ML-HSE06 gives amorphous La52Si42Ti6 oxynitride with 11% N (remark: a learned potential made the glass) a predicted gap with tail states of 4.42 eV.

ML-r2SCAN predicts that amorphous (SiO<sub>2</sub>)<sub>0.756</sub>(Al<sub>2</sub>O<sub>3</sub>)<sub>0.111</sub>(SrO)<sub>0.133</sub> (remark: a learned potential made the glass) has a predicted gap with tail states of 4.55 eV.

ML-r²SCAN+D3 predicts that amorphous Sb<sub>31</sub>Se<sub>69</sub> (remark: a learned potential made the glass) has a predicted gap without tail states of 1.02 eV.

ML-HSE06 predicts that amorphous Ga<sub>11</sub>Sb<sub>44</sub>Te<sub>7</sub>Se<sub>38</sub> (remark: a learned potential made the glass) has a predicted gap without tail states of 1.53 eV.

ML-r2SCAN predicts that amorphous La57Sr23Si20 oxynitride with 36% N (remark: a learned potential made the glass) has a predicted gap with tail states of 2.39 eV.

ML-HSE06 gives amorphous As<sub>30</sub>Sb<sub>19</sub>Se<sub>51</sub> (remark: a learned potential made the glass) a predicted gap without tail states of 1.94 eV.

ML-HSE06 gives amorphous Si<sub>0.82</sub>Mg<sub>0.18</sub>O<sub>0.91</sub>N<sub>0.607</sub> (remark: a learned potential made the glass) a predicted gap with tail states of 4.39 eV.

ML-r2SCAN gives amorphous Al50Si39Pr11 oxide (remark: a learned potential made the glass) a predicted gap with tail states of 4.33 eV.

ML-HSE06 gives a-BaSiON (28.8 at.% Ba, 17.7 at.% Si, 32.1 at.% O and 21.4 at.% N) (remark: a learned potential made the glass) a predicted gap with tail states of 2.93 eV.

ML-HSE06 predicts that amorphous Ga<sub>68</sub>As<sub>10</sub>S<sub>22</sub> (remark: a learned potential made the glass) has a predicted gap without tail states of 2.04 eV.

ML-HSE06 gives amorphous Mg58As42 oxynitride with 6% N (remark: a learned potential made the glass) a predicted gap with tail states of 4.26 eV.

ML-HSE06 gives amorphous As86Ta14 oxide (remark: a learned potential made the glass) a predicted gap with tail states of 4.41 eV.

ML-r²SCAN+D3 predicts that amorphous Ge<sub>41</sub>Se<sub>47</sub>S<sub>12</sub> (remark: a learned potential made the glass) has a predicted gap without tail states of 1.67 eV.

ML-HSE06 predicts that amorphous As93La7 oxide (remark: a learned potential made the glass) has a predicted gap with tail states of 4.39 eV.

ML-r²SCAN+D3 predicts that amorphous Si<sub>4</sub>As<sub>22</sub>Sb<sub>19</sub>Te<sub>55</sub> (remark: a learned potential made the glass) has a predicted gap without tail states of 1.02 eV.

ML-HSE06 gives amorphous Si71Al25Y4 oxynitride with 17% N (remark: a learned potential made the glass) a predicted gap with tail states of 4.92 eV.

ML-r2SCAN gives amorphous Si<sub>0.49</sub>Sr<sub>0.35</sub>Ta<sub>0.16</sub>O<sub>1.368</sub>N<sub>0.241</sub> (remark: a learned potential made the glass) a predicted gap with tail states of 3.33 eV.

ML-HSE06 gives amorphous Sb<sub>26</sub>Te<sub>44</sub>Se<sub>30</sub> (remark: a learned potential made the glass) a predicted gap without tail states of 1.24 eV.

ML-HSE06 gives amorphous Ga<sub>5</sub>Te<sub>45</sub>Se<sub>50</sub> (remark: a learned potential made the glass) a predicted gap without tail states of 1.37 eV.

ML-r2SCAN gives amorphous Si<sub>0.81</sub>Al<sub>0.14</sub>Sc<sub>0.05</sub>O<sub>1.16</sub>N<sub>0.497</sub> (remark: a learned potential made the glass) a predicted gap with tail states of 3.32 eV.

ML-r2SCAN gives amorphous Si82Ta11Ti7 oxide (remark: a learned potential made the glass) a predicted gap with tail states of 4.03 eV.

ML-r2SCAN predicts that amorphous Si<sub>0.49</sub>Sc<sub>0.39</sub>Mg<sub>0.12</sub>O<sub>1.045</sub>N<sub>0.427</sub> (remark: a learned potential made the glass) has a predicted gap with tail states of 3.21 eV.

ML-HSE06 predicts that amorphous (Al<sub>2</sub>O<sub>3</sub>)<sub>0.4</sub>(La<sub>2</sub>O<sub>3</sub>)<sub>0.31</sub>(Sc<sub>2</sub>O<sub>3</sub>)<sub>0.29</sub> (remark: a learned potential made the glass) has a predicted gap with tail states of 5.21 eV.

ML-r²SCAN+D3 predicts that amorphous Si<sub>16</sub>As<sub>20</sub>Te<sub>18</sub>Se<sub>46</sub> (remark: a learned potential made the glass) has a predicted gap without tail states of 1.64 eV.

ML-HSE06 gives amorphous Si93Al7 oxynitride with 12% N (remark: a learned potential made the glass) a predicted gap with tail states of 5.29 eV.

ML-HSE06 gives amorphous La<sub>0.47</sub>Al<sub>0.3</sub>Ta<sub>0.23</sub>O<sub>1.237</sub>N<sub>0.329</sub> (remark: a learned potential made the glass) a predicted gap with tail states of 4.08 eV.

ML-r²SCAN+D3 predicts that amorphous Ge<sub>6</sub>Si<sub>6</sub>Te<sub>10</sub>Se<sub>19</sub>S<sub>59</sub> (remark: a learned potential made the glass) has a predicted gap without tail states of 1.84 eV.

ML-r2SCAN predicts that amorphous (SiO<sub>2</sub>)<sub>0.77</sub>(MgO)<sub>0.23</sub> (remark: a learned potential made the glass) has a predicted gap with tail states of 4.49 eV.

ML-HSE06 gives amorphous Se95Mg5 oxynitride with 12% N (remark: a learned potential made the glass) a predicted gap with tail states of 3.69 eV.

ML-r2SCAN gives amorphous (SiO<sub>2</sub>)<sub>0.849</sub>(Al<sub>2</sub>O<sub>3</sub>)<sub>0.075</sub>(MgO)<sub>0.075</sub> (remark: a learned potential made the glass) a predicted gap with tail states of 4.83 eV.

ML-r²SCAN+D3 predicts that amorphous Ir<sub>43</sub>Ge<sub>17</sub>As<sub>20</sub>Se<sub>20</sub> (remark: a learned potential made the glass) has a predicted gap without tail states of 2.13 eV.

ML-r2SCAN predicts that amorphous Ga98Ti2 oxynitride with 23% N (remark: a learned potential made the glass) has a predicted gap with tail states of 2.46 eV.